Machine-learning estimates, not calculations

tetragonal Ni3P(100) on cubic RuAl(100) | surrogate r2SCAN+rVV10 | work of separation: 5.06 J/m²
Ir(111)/GaPO4(01−12) stack | surrogate r2SCAN+rVV10 (remark: this method failed a lab check: a work of adhesion's change between two substrates) | work of separation: 1.03 J/m²
R-3m Bi(0001) on Fd-3m Si(111) | surrogate r2SCAN+rVV10 (remark: this method failed a lab check: work of separation) | work of separation: 1.13 J/m²
cubic TiN(100) on cubic NiMnSb(110) | surrogate r2SCAN+rVV10 | work of separation: 1.71 J/m²
AgMg(110)/tetragonal zirconia-type ZrO2(001) stack | surrogate r2SCAN+rVV10 (remark: this method failed a lab check: a work of adhesion's change between two substrates) | work of separation: 1.05 J/m²
CuAu(101)/LaAlO3(11−20) stack | surrogate r2SCAN+rVV10 (remark: this method failed a lab check: a work of adhesion's change between two substrates) | work of separation: 1.16 J/m²
orthorhombic Mo2C(101) on cubic Mo3Si(111) | surrogate r2SCAN+rVV10 | work of separation: 5.16 J/m²
P4/mbm Ta3B2(110) on P63/m Nb3S4(11-20) | surrogate r2SCAN+rVV10 | work of separation: 3.14 J/m²
hexagonal WC(10-10) on cubic MgAl2O4(100) | surrogate r2SCAN+rVV10 (remark: this method failed a lab check: work of separation) | work of separation: 1.38 J/m²
tetragonal TiH2(112) on monoclinic In2Ge2O7(110) | surrogate r2SCAN+rVV10 (remark: this method failed a lab check: work of separation) | work of separation: 1.99 J/m²
ferroelectric orthorhombic HfO2(110) on rhombohedral BaSnF6(01-12) | surrogate r2SCAN+rVV10 | work of separation: 1.9 J/m²
cubic PbTe(100) on sillenite Bi12SiO20(100) | surrogate r2SCAN+rVV10 | work of separation: 0.65 J/m²